## MnV6FeH2O16 in C2/c, #15
ML-r²SCAN+U and HSE06 results
high-frequency relative permittivity: 4.76

## magnesium calcium oxide MgCa2O3 in P-3m1, #164
ML-DFT-HSE06 results
high-frequency relative permittivity: 3.30

## SnTa(PO4)3 in R3c, #161
ML-DFT-HSE06 results
high-frequency relative permittivity: 2.72

## LaInSeS2 in P-1, #2
ML-r²SCAN and r²SCAN+rVV10 results
high-frequency relative permittivity: 7.06

## lithium chromium gold sulfide Li4CrAuS4 in P21, #4
ML-DFT-HSE06 results
high-frequency relative permittivity: 4.97

## cadmium beryllium telluride CdBeTe2 in Cm, #8
ML-DFT-HSE06 results
high-frequency relative permittivity: 7.05

## cesium cobalt titanium oxide Cs4CoTiO6 in Amm2, #38
ML-DFT-r2SCAN results
high-frequency relative permittivity: 3.56

## Co3Cr4(NbO4)6 in P-1, #2
ML-r²SCAN+U and HSE06 results
high-frequency relative permittivity: 5.33

## CsEuPSe4 in P21/m, #11
ML-r²SCAN and r²SCAN+rVV10 results
high-frequency relative permittivity: 5.64

## lanthanum magnesium hydride La2MgH8 in Immm, #71
ML-DFT-HSE06 results
high-frequency relative permittivity: 5.88

## LiMn4(PO4)3 in Cmcm, #63
ML-HSE06, on the structure from r²SCAN+U results
high-frequency relative permittivity: 2.93

## Ca3Fe3SbC2O14 in P321
ML-DFT-HSE06 results
high-frequency relative permittivity: 3.44